Machine-learning estimates, not calculations

Calculations on the LiCl(110) (rock salt structure)–Al(111) interface with ML-r²SCAN+rVV10 (remark: this method failed a lab check: a work of adhesion's change between two substrates) yield an interfacial cleavage energy of 0.3 J/m².
With ML-r²SCAN+rVV10, we obtain for a film of VP(10-10) on NaBr(100) (remark: this method failed a lab check: work of separation) a work of separation (WoS) of 0.2 J/m².